A fitted model's guesses for materials that may not exist (not first-principles results).

When Ca2BiI in I41/amd is calculated with ML-r²SCAN and r²SCAN+rVV10, the static k value is 13.4.

When BaBe₃O₄ in P6₃22 is calculated with ML-r²SCAN+U, the static k value is 10.6.

When La₂GeBr₂ in P3̄m1 is calculated with ML-r²SCAN and r²SCAN+rVV10, the static k value is 25.7.

When Ca₃Nb₃Bi₂RhO₁₅ in P6̄m2 is calculated with ML-r²SCANh, the static k value is 51.7.

We ran ML-r²SCAN and HSE06 on Bi₂Sn₂O₇ (bismuth stannate) in Fd3̄m and found that its static k value is 48.7.

When MnSnSb₂ in I4̄2d is calculated with ML-HSEsol, the static k value is 14.4.

When AgGa₃As₂S₂ in P4̄m2 is calculated with ML-r2SCAN meta-GGA, the static k value is 11.7.

When SrV₂O₆ (strontium metavanadate) in P2₁/c is calculated with ML-r2SCAN meta-GGA, the static k value is 30.8.

When BaLaMgAsO₆ in P4₂/mmc is calculated with ML-r²SCANh, the static k value is 21.0.

When AgNaF₅ in C2/c is calculated with ML-PBEsol+U, the static k value is 8.2.

We ran ML-PBEsol+U on HoCrO₄ (holmium chromate) in C222₁ and found that its static k value is 14.7.

When Cs₂Cr₃F₈ in P1̄ is calculated with ML-r²SCAN+U+rVV10 and HSE06, the static k value is 6.31.

When KAl₂SbO₆ in P2/m is calculated with ML-r2SCAN meta-GGA, the static k value is 7.4.

When RbNa₃Li₁₂Si₄O₁₆ in I4/m is calculated with ML-r2SCAN meta-GGA, the static k value is 8.7.

When Ac2O2Te in P-3m1 is calculated with ML-r2SCAN meta-GGA, the static k value is 15.2.

We ran ML-r²SCAN and r²SCAN+rVV10 on Tl2PdBr4 in P4/mmm and found that its static k value is 10.0.

When CaCrO₃ in P4/mbm is calculated with ML-r²SCAN+U, the static k value is 61.1.

We ran ML-r²SCAN+U, with HSE06's ε∞ on TiV2O6 in Pmn21 and found that its static k value is 83.

When Ba₂CrS₄ in Pnma is calculated with ML-r2SCAN meta-GGA, the static k value is 18.0.

When Cs3NpO4(OH)2·2H2O in P21/c is calculated with ML-r2SCAN meta-GGA, the static k value is 7.7.

We ran ML-r²SCAN+U and HSE06 on BaCr(AsO₄)₂ in C2/m and found that its static k value is 14.2.

When Sr₆YCo(BO₃)₆ in R3̄ is calculated with ML-r2SCAN meta-GGA, the static k value is 10.3.

We ran ML-r2SCAN meta-GGA on C8H20N2NiO6 in P21/c and found that its static k value is 4.06.

We ran ML-PBEsol+U on Ho5W2O12 in C2/m and found that its static k value is 16.4.